# Approximate values from a learned model (not calculations)

ML-r2SCAN gives Fe$_2$GeGa in P4/mmm, tetragonal a solar absorptance of an opaque sample of 44.5 %.
ML-r2SCAN predicts that La$_3$CoGe$_4$PtAu$_2$ in Cm, monoclinic has a solar absorptance of an opaque sample of 47.8 %.
ML-r2SCAN predicts that TaV3Sn2 in C2/m has a solar absorptance of an opaque sample of 44.8 %.
ML-r2SCAN gives Nb4W3Ta in Pmmm a solar absorptance of an opaque sample of 32.4 %.
ML-r2SCAN predicts that NbRh in P4/mmm, tetragonal has a solar absorptance of an opaque sample of 33.8 %.
ML-r2SCAN gives Zn$_2$Rh$_5$GeSi$_2$ in P4/mbm, tetragonal a solar absorptance of an opaque sample of 45.1 %.
ML-r2SCAN predicts that Sc$_2$Pt$_4$Au$_4$N in C2/m, monoclinic has a solar absorptance of an opaque sample of 43.1 %.
ML-r2SCAN predicts that Ca2Pt9In in P4/mmm has a solar absorptance of an opaque sample of 37.0 %.
ML-r2SCAN predicts that Li$_4$ZrTi$_3$Pd$_{24}$ in Imm2, orthorhombic has a solar absorptance of an opaque sample of 37.9 %.
ML-r2SCAN gives Hf2Ru5GeAs2 in P4/mbm a solar absorptance of an opaque sample of 48.7 %.
ML-r2SCAN predicts that HfAs in P2$_1$3, cubic has a solar absorptance of an opaque sample of 50.9 %.
ML-r2SCAN predicts that Ti$_4$CrCo$_5$ in P4/mmm, tetragonal has a solar absorptance of an opaque sample of 47.6 %.
ML-r2SCAN predicts that Y6AuGa2 in P-62m has a solar absorptance of an opaque sample of 46.6 %.
ML-r2SCAN gives La$_2$Ni$_2$Ag in P4/mbm, tetragonal a solar absorptance of an opaque sample of 38.2 %.
ML-r2SCAN predicts that Ca$_3$In$_4$SnGe$_8$ in R3m, rhombohedral has a solar absorptance of an opaque sample of 47.0 %.
ML-r2SCAN predicts that ZrRhPdAl in I$\bar{4}$m2, tetragonal has a solar absorptance of an opaque sample of 46.5 %.
ML-r2SCAN predicts that LaFeGa$_5$Ge in P4mm, tetragonal has a solar absorptance of an opaque sample of 37.5 %.
ML-r2SCAN gives CuFe$_2$Al$_6$ in Immm, orthorhombic a solar absorptance of an opaque sample of 45.3 %.
ML-r2SCAN gives L21 CeAu2In a solar absorptance of an opaque sample of 33.2 %.
ML-r2SCAN gives La$_2$HgIr$_4$As$_3$ in P$\bar{4}$m2, tetragonal a solar absorptance of an opaque sample of 49.4 %.
ML-r2SCAN predicts that Ba$_{12}$Ag$_7$Pd$_{21}$Pt$_8$ in I$\bar{4}$, tetragonal has a solar absorptance of an opaque sample of 48.6 %.
ML-r2SCAN predicts that Ca$_4$GaNb$_3$O$_{12}$ in Im$\bar{3}$m, cubic has a solar absorptance of an opaque sample of 76.9 %.
ML-r2SCAN gives Ba2PtAg3Si4 in P-4m2 a solar absorptance of an opaque sample of 39.5 %.
ML-r2SCAN predicts that Ca$_3$Hf$_4$Si$_{10}$Ir$_3$Ru$_5$ in P3m1, trigonal has a solar absorptance of an opaque sample of 51.0 %.